Q: What does ML-DFT-r2SCAN give for a neutral P-site vacancy in GaPSZn in R3m (P-rich limit)?
A: The formation energy E_f is 4.02 eV.

Q: What does ML-DFT-r2SCAN give for a neutral Pt-site vacancy in InLi2Pt in F-43m (Pt-rich limit)?
A: The formation energy E_f is 1.88 eV.

Q: What does ML-DFT-r2SCAN give for a neutral Sn-site vacancy in Ba3Rh4Sn4 in I-43m (Sn-rich limit)?
A: The formation energy E_f is 2.78 eV.

Task: estimate the ML-DFT-r2SCAN result for a neutral Pd vacancy in PdSc3 in Pm-3m (Pd-rich).
Answer: formation energy E_f 3.05 eV